Estimates, from a fitted model

Each compound, then its ML-estimated average atomic volume [Å^3]
C6O2CsIF4 = 16.71
Nb3Ni4 [Immm] = 13.74
Sm3Zr2 = 29.4
NaH4SNO4 = 10.21
Rb2PdN2 = 22.8
Dy2SeO5 = 14.23
NdAl2Br8 = 34.0
K4Al3H13 = 15.88
Y2Ge12P7 = 20.0
Zr3FeTe10O28 = 14.87
Ge2TeS = 24.0
Pr3W2O10 = 13.69
SmTm = 31.4
CrSeS4 = 21.6
Pb0.89Cd0.11I2 = 40.7
Mg3P2H8O12 = 8.91